Machine-learning estimates, not calculations

4H-SiC, Mn interstitial migration, q = +1 by surrogate DFT-r2SCAN → migration barrier 2.86 eV